Learned estimates of DFT results for materials that may not exist (not calculations).

ML-r²SCAN predicts that Hf5Zr5AuS7 (space group P-31m) has an E_form of -1.40 eV/atom.
ML-r²SCAN predicts that Ba2RhNbO6 (space group Fm-3m) has an E_form of -2.67 eV/atom.